Calculated results with some random noise added

monoclinic HfO2, interstitial N adjacent to the Si-on-Hf substitution / approximate HSE06 (remark: N_i can rearrange into a lower defect) / binding energy associated with Si_Hf(0) + N_i(-1) → Si_Hf–N_i(-1): 1.62 eV
α-Al2O3, nearest-neighbor pair of substitutional F on the O sublattice and Ca at an Al site / approximate HSE06 / complex binding energy for total charge -2: 0.87 eV